A fitted model's guesses for materials that may not exist

When a neutral As monovacancy (V_As) in Pr5Ce3As8 (R-3m, no. 166) (As-rich chemical potentials) is calculated with ML-r2SCAN, the formation energy E_f is 3.73 eV. When a cubic LaAlO3(110)/tetragonal ZnSnP2(110) stack is calculated with ML-r²SCAN+rVV10 with HSE06 band edges, the VBO (LaAlO3 − ZnSnP2) is -3.15 eV. When an O monovacancy (V_O) in Ba5ZnO6 (C2/m, no. 12) (Δμ at the growth limit of lowest defect ΔH_f) is calculated with ML-r²SCAN with HSE06 band edges (remark: further charges may be stable), the defect formation energy at mid-gap is -0.36 eV. We ran ML-r²SCAN, quasi-harmonic to first order on K2NaAlO3 (Cmme, no. 67) and found that its average linear CTE at 300 K (r2SCAN) is 19.2 ppm/°C. When amorphous Zn58Ge34As8 oxide is calculated with ML-r²SCAN+rVV10 (remark: a learned potential made the glass), the formation energy is -1.67 eV per atom. When a-Ta–Ti–Zn–O (15.5 at.% Ta, 13.3 at.% Ti, 2.9 at.% Zn and 68.3 at.% O) is calculated with ML-r²SCAN+rVV10 (remark: a learned potential made the glass), the formation energy is -3.05 eV per atom. We ran ML-r²SCAN+rVV10 with HSE06 band edges on Se-site As (As_Se) in AgCd2GaSe4 (I-42m, no. 121) (remark: further charges may be stable) and found that its (0/−1) defect level above the top of the valence band is 0.76 eV. We ran ML-r²SCAN+rVV10 on NaCl-type PuTe and found that its predicted energy gap is 0.00 eV. When I on O's site in YInO3 (P63cm) is calculated with ML-HSE06 (remark: further charges may be stable), the (+1/0) defect level above the top of the valence band is 3.49 eV. We ran ML-r²SCAN+rVV10 on tetragonal SrNb4O6(001) on a cubic ZrO2(110) substrate (remark: this method failed a lab check) and found that its interface separation energy is 1.64 J/m^2. We ran ML-r²SCAN+rVV10 on a Sb(0001) contact to 1L-PtSe2 and found that its energy per unit area to separate the interface into unrelaxed slabs is 0.27 J/m^2. When I-43m Li3NbO4(100) on R-3c Ba3W2O9(01-12) is calculated with ML-r²SCAN+rVV10 with HSE06 band edges, the VBO (Li3NbO4 − Ba3W2O9) is 0.01 eV. When Nd3Ga5GeO14 (P3, no. 143) is calculated with ML-TASK (remark: 4f levels left out), the predicted energy gap is 5.45 eV. When Be on Ga's site in Ga3InP4 (I-42m) is calculated with ML-r²SCAN with HSE06 band edges (remark: further charges may be stable), the (+1/0) defect level above the top of the valence band is 0.01 eV. We ran ML-r2SCAN on Ti in Rh at 550 K and found that its GB segregation free energy is -0.16 eV. When CoCeO3 (Pnma) is calculated with ML-r2SCAN, the isotopically pure average lattice thermal conductivity at 300 K (r2SCAN, BTE) is 4.6 W/m-K.